Machine-learning estimates (not first-principles results).

[ML-HSE] (21-30)-oriented Ga4SnC4 surface [P63mc], from the bulk band edges: VBM depth below vacuum = 4.75 eV
[ML-r²SCAN+rVV10] fcc Cu(111)/orthorhombic Sr2Sn(100) (remark: this method failed a lab check): work of separation W_sep = 1.35 J m-2
[ML-r²SCAN+rVV10] (102)-oriented AcCaPO surface [P4/nmm]: VBM depth below vacuum = 3.08 eV
[ML-r²SCAN with HSE06 band edges] BeCuCdSiSe4 [I-4], N-for-Se substitution, in the growth environment that most promotes this defect (remark: further charges may be stable): formation energy for EF in the middle of the band gap = 2.44 eV
[ML-r²SCAN+U+rVV10] (103)-oriented Mg3NiO4 surface [P4/mmm]: VBM depth below vacuum = 4.93 eV
[ML-r²SCAN+rVV10] cubic Ca(111)/hexagonal ZnO(10-10) (remark: this method failed a lab check): work of separation W_sep = 2.36 J m-2
[ML-r²SCAN+rVV10 with HSE06 band edges] Pm-3n V3Si(110) on Pnma SrCaGe(100) (remark: this method failed a lab check): Schottky barrier to the conduction band = 0.16 eV
[ML-r²SCAN] LuCuSe2 [P3m1] (remark: without LO-TO splitting): maximum zone-center phonon frequency (no LO-TO splitting) = 209 cm⁻¹
[ML-r²SCAN] ZnH4As2O8 [I-42d]: predicted band gap = 4.29 eV
[ML-r²SCAN+rVV10] Im-3m W(110) on Pm-3m HfIr3(110), fit 3 (remark: this method failed a lab check): work of separation W_sep = 6.05 J m-2
[ML-r²SCAN+rVV10] (0001)-oriented Pt4CuSb3 surface [P63/m]: WF = 4.75 eV
[ML-r²SCAN] MoO2(SO4) [P21/c]: hole effective mass mh* = 7.2 m_0